Machine-learning estimates, not calculations

titanium nitride (001) in contact with rock salt-type vanadium carbide (110)
functional: surrogate r²SCAN+rVV10
remark: this method has passed no lab check, and failed one on pairs that react
separation work: 2.68 J/m^2

film of ScAlN<sub>2</sub> (100) [wurtzite (11-20)] on zinc chloride (110)
functional: surrogate r²SCAN+rVV10
ideal work of separation (W<sub>sep</sub>): 1.27 J/m^2

film of scandium digermanide (010) on HgCdO<sub>2</sub> (11-1)
functional: surrogate r²SCAN+rVV10
remark: this method failed a lab check: work of separation
ideal work of separation (W<sub>sep</sub>): 2.73 J/m^2

film of dititanium carbide (100) on BaAg<sub>5</sub> (10-10)
functional: surrogate r²SCAN+rVV10
ideal work of separation (W<sub>sep</sub>): 2 J/m^2

film of ruthenium dioxide (110) on niobium carbide (100)
functional: surrogate r²SCAN+rVV10
ideal work of separation (W<sub>sep</sub>): 2.13 J/m^2

Pm-3m YAg(100) on P6/mmm TaB2(10-11)
functional: surrogate r²SCAN+rVV10
ideal work of separation (W<sub>sep</sub>): 3.11 J/m^2

film of diplatinum silicide (112) on lanthanum gallate (100)
functional: surrogate r²SCAN+rVV10
remark: this method failed a lab check: work of separation
ideal work of separation (W<sub>sep</sub>): 1.56 J/m^2

Pm-3m Sc3InN(100) on Pnnm CaBr2(010)
functional: surrogate r²SCAN+rVV10
remark: this method failed a lab check: work of separation
ideal work of separation (W<sub>sep</sub>): 0.63 J/m^2

Pnma BaCeO3(010) on Pnnm CaBr2(010)
functional: surrogate r²SCAN+rVV10
ideal work of separation (W<sub>sep</sub>): 0.61 J/m^2

film of Pm (0001) on niobium-tin (111)
functional: surrogate r²SCAN+rVV10
ideal work of separation (W<sub>sep</sub>): 2.85 J/m^2

film of Ag<sub>2</sub>BaSnS<sub>4</sub> (010) on SrIn<sub>2</sub>P<sub>2</sub> (0001)
functional: surrogate r²SCAN+rVV10
ideal work of separation (W<sub>sep</sub>): 1.19 J/m^2

lithium (110) in contact with K-ended cubic perovskite-type potassium magnesium fluoride (001)
functional: surrogate r²SCAN+rVV10
remark: this method failed a lab check: a work of adhesion's change between two substrates
separation work: 0.48 J/m^2

P63/mmc CuS(0001) on Pa-3 PdSb2(100)
functional: surrogate r²SCAN+rVV10
ideal work of separation (W<sub>sep</sub>): 0.92 J/m^2

P63/mmc Zr(10-10) on Fd-3m LaMg2(111)
functional: surrogate r²SCAN+rVV10
ideal work of separation (W<sub>sep</sub>): 2.46 J/m^2

Fm-3m NdSe(100) on Fd-3m MgCu2(111)
functional: surrogate r²SCAN+rVV10
ideal work of separation (W<sub>sep</sub>): 1.68 J/m^2

film of bismuth oxytelluride (103) on rubidium azide (112)
functional: surrogate r²SCAN+rVV10
ideal work of separation (W<sub>sep</sub>): 0.4 J/m^2

Fd-3m ZrMo2(111) on Pm-3m Cu3Au(111)
functional: surrogate r²SCAN+rVV10
ideal work of separation (W<sub>sep</sub>): 3.89 J/m^2

film of nickel antimonide (10-11) on bismuth selenide (0001)
functional: surrogate r²SCAN+rVV10
remark: this method failed a lab check: work of separation
ideal work of separation (W<sub>sep</sub>): 0.93 J/m^2

film of Nb<sub>4</sub>AlC<sub>3</sub> (0001) on molybdenum (100)
functional: surrogate r²SCAN+rVV10
ideal work of separation (W<sub>sep</sub>): 4.63 J/m^2

film of barium metasilicate (001) on rubidium tetrachlorozincate (001)
functional: surrogate r²SCAN+rVV10
ideal work of separation (W<sub>sep</sub>): 0.46 J/m^2

film of copper (100) on dysprosium chloride (021)
functional: surrogate r²SCAN+rVV10
remark: this method failed a lab check: work of separation
ideal work of separation (W<sub>sep</sub>): 0.62 J/m^2

Imm2 Cu2SnTe3(010) on Pnma YFeO3(100)
functional: surrogate r²SCAN+rVV10
remark: this method failed a lab check: work of separation
ideal work of separation (W<sub>sep</sub>): 0.6 J/m^2

film of titanium diantimonide (112) on MnIr (101)
functional: surrogate r²SCAN+rVV10
ideal work of separation (W<sub>sep</sub>): 2.77 J/m^2

film of tantalum diboride (10-12) on HoTl (110)
functional: surrogate r²SCAN+rVV10
ideal work of separation (W<sub>sep</sub>): 3.17 J/m^2

Fm-3m Pt(111) on Pnma YCuS2(100)
functional: surrogate r²SCAN+rVV10
remark: this method failed a lab check: work of separation
ideal work of separation (W<sub>sep</sub>): 1.87 J/m^2

Pm-3m HfRu(110) on Fm-3m Co2MnGa(110)
functional: surrogate r²SCAN+rVV10
ideal work of separation (W<sub>sep</sub>): 4.43 J/m^2

film of diyttrium carbide (10-14) on zinc monoarsenide (010)
functional: surrogate r²SCAN+rVV10
remark: this method failed a lab check: work of separation
ideal work of separation (W<sub>sep</sub>): 1.98 J/m^2

film of tungsten disilicide (101) on nickel monoboride (010)
functional: surrogate r²SCAN+rVV10
ideal work of separation (W<sub>sep</sub>): 3.08 J/m^2

I4/mcm V5Si3(101) on Pm-3m SrMg(110)
functional: surrogate r²SCAN+rVV10
ideal work of separation (W<sub>sep</sub>): 2.17 J/m^2

film of Hf<sub>5</sub>Al<sub>3</sub>N (0001) on barium trisulfide (100)
functional: surrogate r²SCAN+rVV10
remark: this method failed a lab check: work of separation
ideal work of separation (W<sub>sep</sub>): 3.86 J/m^2

Pm-3m KMgF3(110) on Cmce BaSiN2(010)
functional: surrogate r²SCAN+rVV10
ideal work of separation (W<sub>sep</sub>): 0.45 J/m^2

film of yttrium dihydride (110) on Rb<sub>2</sub>PtS<sub>2</sub> (013)
functional: surrogate r²SCAN+rVV10
remark: this method failed a lab check: work of separation
ideal work of separation (W<sub>sep</sub>): 1 J/m^2